* tetragonal MoO2(100) on tetragonal Ba2SnO4(001): ML-r2SCAN+rVV10 (remark: this method failed a lab check) work of separation 0.43 J/m²
* cubic PtSn2(111) on cubic SrS(100): ML-r2SCAN+rVV10 (remark: this method failed a lab check) work of separation 0.52 J/m²
* rutile-type RuO2(110) on orthorhombic TiGe2(001): ML-r2SCAN+rVV10 (remark: this method failed a lab check) work of separation 2.94 J/m²
* tetragonal NbAs(001) on triclinic HfZrO4(101) [baddeleyite (-101)]: ML-r2SCAN+rVV10 (remark: this method failed a lab check) work of separation 2.26 J/m²
* tetragonal Co2B(101) on cubic NiAl(110): ML-r2SCAN+rVV10 (remark: this method failed a lab check) work of separation 3.88 J/m²
* tetragonal FePd(001) on orthorhombic V2MoO8(010): ML-r2SCAN+rVV10 (remark: this method failed a lab check) work of separation 3.15 J/m²
* body-centered cubic Li(110) on SnSe(100) (Pnma): ML-r2SCAN+rVV10 (remark: this method failed a lab check) work of separation 1.23 J/m²
* WC-type ZrTe(10-10) on body-centered cubic W(111), fit 4: ML-r2SCAN+rVV10 (remark: this method failed a lab check) work of separation 2.03 J/m²
* cubic NbO(100) on cuprite Cu2O(110): ML-r2SCAN+rVV10 (remark: this method failed a lab check) work of separation 3.72 J/m²
* cubic ZnSe2(100) on tetragonal GeO2(100): ML-r2SCAN+rVV10 (remark: this method failed a lab check) work of separation 0.41 J/m²
* rhombohedral Pt3Te4(0001) on Nowotny–Juza LiZnN(110): ML-r2SCAN+rVV10 (remark: this method failed a lab check) work of separation 0.70 J/m²
* hexagonal BeO(0001)A on fcc Cu(111), fit 2: ML-r2SCAN+rVV10 (remark: this method failed a lab check) work of separation 1.44 J/m²
* face-centered cubic Au(100) on Cu3Au-type VIr3(110): ML-r2SCAN+rVV10 (remark: this method failed a lab check) work of separation 3.63 J/m²
* Pm-3m VRh3(100) on Fm-3m Cu(100), fit 4: ML-r2SCAN+rVV10 (remark: this method failed a lab check) work of separation 3.93 J/m²
* I4/mmm Mn2Au(103) on P42/mnm TiO2(110): ML-r2SCAN+rVV10 (remark: this method failed a lab check) work of separation 1.34 J/m²
* hexagonal NbN(10-10) on hexagonal Ti2AlC(0001): ML-r2SCAN+rVV10 (remark: this method failed a lab check) work of separation 4.79 J/m²